formula	symmetry	system	functional	median free path (heat carriers) [nm]
CaNiGe₂O₆	No. 15	temp. 300 K	ML-r2SCAN+U	30.6
Bi₂ZnO₄	No. 108	temp. 300 K	ML-r²SCAN	29.4
Lu₂MnO₂Se₂	No. 115	temp. 300 K	ML-r²SCAN	11.9
LaI3	R-3	at 300 K	ML-r2SCAN+rVV10	11.7